ML estimates for materials that may not exist

| Compound | Space group | Case | Functional | Remark | Result |
|---|---|---|---|---|---|
| SrZr2Ni9 | R-3m | - | ML-DFT-r2SCAN | - | estimated energy gap 0.0 eV |
| Sr11Ni24Sb24 (strontium nickel antimonide) | R-3, #148 | - | ML-DFT-r2SCAN | - | shear elastic modulus 33 GPa |
| In2S (indium sulfide) | C2/m, #12 | - | ML-DFT-HSE06 | - | estimated energy gap 0.0 eV |
| Gd3NbO7 (gadolinium niobium oxide) | Pc, #7 | - | ML-r²SCAN, quasi-harmonic to first order | - | mean linear thermal expansion coefficient at 300 K from r2SCAN 7 ×10⁻⁶ K⁻¹ |
| Ti7Al14V2Co | Immm | - | ML-DFT-r2SCAN | - | shear elastic modulus 89 GPa |
| Ba6Sn9Ir2Pt8 intermetallic | C2/m, #12 | - | ML-DFT-r2SCAN | - | B_0 78 GPa |
| C2H8N10 | P213, #198 | absolute temperature 300 K | ML-DFT-r2SCAN | - | κ_lat without phonon-isotope scattering 1.6 W/(m·K) |
| BaMoO4 (barium molybdenum oxide) | Cmcm, #63 | Ba vacancy migration, ion charge: 2, path: the easiest | ML-HSE06 on a learned potential's paths | - | activation barrier for hopping 1.2 eV |
| CrMoO6 (chromium molybdenum oxide) | P63cm, #185 | - | ML-r²SCAN+rVV10, with HSE06's ε∞ | - | static k value 14 |
| In3AgP2Se2 | P-4m2, #115 | Ag vacancy (V_Ag) | ML-DD-RSH-CAM | further charges may be stable | (0/+1) thermodynamic transition level above the valence band edge 0.0 eV |
| Ge5Te70Se25 glass (at.%) | - | - | ML-r²SCAN+rVV10 | a learned potential made the glass | Young's modulus E 18 GPa |
| C16H18FN | C2 | - | ML-r²SCAN+rVV10 | - | effective mass (holes) 9 m0 |
| InAs0.75Sb0.25/Hg0.0625Cd0.9375S on MgS0.3125Se0.6875(001) | - | - | ML-HSE06 with spin–orbit coupling | this method failed a lab check | VBO (InAs0.75Sb0.25 relative to Hg0.0625Cd0.9375S) 1.8 eV |
| Ca2ZnMoO6 | R3 | - | ML-DFT-HSE06 | - | estimated energy gap 3.8 eV |
| orthorhombic BaBr2(100)/cubic Cs2SnCl6(100) interface, fit 2 | - | - | ML-r²SCAN+rVV10 with HSE06 band edges | - | VBO (BaBr2 relative to Cs2SnCl6) 0.0 eV |
| Sr5V5O14 (strontium vanadium oxide) | P-3m1, #164 | (11-20) surface plane | ML-RPBE | - | OH adsorption energy (RPBE) -1.6 eV |
| LiCuIn2Te4 | P2221 | (210) surface | an ML model of the study of adsorption in HSE06 (starting from r²SCAN+rVV10's structures) | - | HSE06 ΔE_ads(S) 0.3 eV |
| ZrO2–BaO glass (91 mol% ZrO2, 9 mol% BaO) | - | - | ML-r²SCAN with HSE06's shift | a learned potential made the glass; this method failed a lab check | estimated Tauc gap energy E_T 5.1 eV |
| SrZr0.5Ti0.5O3/SrHfO3 interface, pseudomorphic on CaZr0.5Sn0.5O3(001) | - | - | an ML model of a dielectric-dependent hybrid with spin–orbit coupling | this method failed a lab check | VBO (SrZr0.5Ti0.5O3 relative to SrHfO3) 0.3 eV |
| BaZrTeS2O4 | P212121 | - | ML-DFT-r2SCAN | - | shear elastic modulus 25 GPa |
| Na2DyReO6 (sodium dysprosium rhenium oxide) | P21/c, #14 | (0 0 1) surface plane | ML-DFT-r2SCAN | - | surface energy γ 1.0 J m-2 |
| Sb3TeSe3 | P-6m2, #187 | - | ML-r²SCAN+D4 | - | shear elastic modulus 11 GPa |
| GeSn (Sn fraction 0.125)/Sn interface, pseudomorphic on Si0.625Ge0.375(001) | - | - | ML-HSE06 with spin–orbit coupling | this method failed a lab check | VBO (Ge0.875Sn0.125 relative to Sn) 0.2 eV |
| ZrO2 with an InTi metal gate | - | - | ML-DFT-r2SCAN | a learned potential made the glass; this method failed a lab check | effective work function 3.8 eV |